yttrium(III) selenide (Y2Se3) in Fddd, Pd_Y | ML-HSE (remark: further charges may be stable) | ε(+/0) − E_v: 0.23 eV
eulytine (bismuth orthosilicate), Si_Bi | ML-r²SCAN with HSE06 band edges (remark: further charges may be stable) | ε(+/0) − E_v: 2.94 eV
ordered Al2CSe0.5S0.5 in P3m1, V_S | ML-r²SCAN with HSE06 band edges (remark: further charges may be stable) | ε(+/0) − E_v: 1.30 eV
Mg3MnO4 in Pmmm, Cl on O's site | ML-HSE (remark: further charges may be stable) | ε(+/0) − E_v: 4.18 eV
AuPS4 in P-1, Sc_Au | ML-DD-RSH-CAM (remark: further charges may be stable) | ε(+/0) − E_v: 0.35 eV
Cu3Sb4Y3 in I-43d, Mg_Cu | ML-HSE (remark: further charges may be stable) | ε(+/0) − E_v: 0.60 eV
scandia (Sc2O3) in Ia-3, O_i | ML-HSE (remark: further charges may be stable) | ε(+/0) − E_v: 0.83 eV
Al(N3)3 in Pm-3m, N vacancy | ML-HSE (remark: further charges may be stable) | ε(+/0) − E_v: 3.25 eV
antimony oxysulfide (Sb2OS2) in P-1, H_i | ML-DD-RSH-CAM (remark: further charges may be stable) | ε(+/0) − E_v: 2.15 eV
Cd3Ra10Se9Sr2Te6 in P-1, Tm_Cd | ML-r²SCAN+rVV10 with HSE06 band edges (remark: further charges may be stable; 4f levels left out) | ε(+/0) − E_v: 2.28 eV
N2OZr2 in Cmc21, V_N | ML-HSE (remark: further charges may be stable) | ε(+/0) − E_v: 2.94 eV
ordered Na0.5Li0.5MgP in F-43m, V_P | ML-DD-RSH-CAM (remark: further charges may be stable) | ε(+/0) − E_v: 2.37 eV
ordered CdSe0.25S0.75 in R3m, Se_i | ML-r²SCAN+rVV10 with HSE06 band edges (remark: further charges may be stable) | ε(+/0) − E_v: 0.34 eV
strontium fluoride (SrF2) in Amm2, H_i | ML-HSE (remark: further charges may be stable) | ε(+/0) − E_v: 6.01 eV
PtSe in P42/m, H_i | ML-r²SCAN with HSE06 band edges (remark: further charges may be stable) | ε(+/0) − E_v: 0.96 eV
HgCd2Se2S in Cmc21, Mn on Cd's site | ML-r²SCAN+rVV10 with HSE06 band edges (remark: further charges may be stable) | ε(+/0) − E_v: 0.16 eV
Hg2MgO6W in P21/c, V_O | ML-DD-RSH-CAM (remark: further charges may be stable) | ε(+/0) − E_v: 3.10 eV
dysprosia (Dy2O3) in C2/m, Mg_Dy | ML-DD-RSH-CAM (remark: further charges may be stable; 4f levels left out) | ε(+/0) − E_v: 1.37 eV
NaSe2Sm in R-3m, Ca_Na | ML-r²SCAN+rVV10 with HSE06 band edges (remark: further charges may be stable; 4f levels left out) | ε(+/0) − E_v: 2.49 eV
ScTaO4 in P2/c, Ta on Sc's site | ML-HSE (remark: further charges may be stable) | ε(+/0) − E_v: 5.07 eV
N6ScY5 in C2/m, C_N | ML-r²SCAN with HSE06 band edges (remark: further charges may be stable) | ε(+/0) − E_v: 0.36 eV
Ba2SrWO6 in C2/m, C on O's site | ML-r²SCAN with HSE06 band edges (remark: further charges may be stable) | ε(+/0) − E_v: 3.13 eV
BeHg4Se5 in I-4, H_i | ML-DD-RSH-CAM (remark: further charges may be stable) | ε(+/0) − E_v: 0.78 eV
ordered Mg0.5Zn0.5Se0.5S0.5 in P3m1, Tm_Zn | ML-r²SCAN with HSE06 band edges (remark: further charges may be stable; 4f levels left out) | ε(+/0) − E_v: 2.92 eV
tin disulfide (SnS2) in R-3m, N_S | ML-DD-RSH-CAM (remark: further charges may be stable) | ε(+/0) − E_v: 1.24 eV
Zr5Bi2WO16 in P41212, O vacancy | ML-HSE (remark: further charges may be stable) | ε(+/0) − E_v: 3.38 eV
strontium aluminate (SrAl2O4) in Cmcm, V_O | ML-DD-RSH-CAM (remark: further charges may be stable) | ε(+/0) − E_v: 5.30 eV
gallium(III) oxide (Ga2O3) in C2/m, Ho_Ga | ML-HSE (remark: further charges may be stable; 4f levels left out) | ε(+/0) − E_v: 0.65 eV
cadmium telluride (CdTe) in P3221, Fe_Cd | ML-DD-RSH-CAM (remark: further charges may be stable) | ε(+/0) − E_v: 0.19 eV
La2Pb2O7 in C2/m, Pb on La's site | ML-r²SCAN with HSE06 band edges (remark: further charges may be stable) | ε(+/0) − E_v: 1.62 eV
quicklime (CaO) in Fm-3m, F_O | ML-r²SCAN with HSE06 band edges (remark: further charges may be stable) | ε(+/0) − E_v: 5.31 eV
GaInS3 in P63/mmc, S_i | ML-r²SCAN with HSE06 band edges (remark: further charges may be stable) | ε(+/0) − E_v: 0.86 eV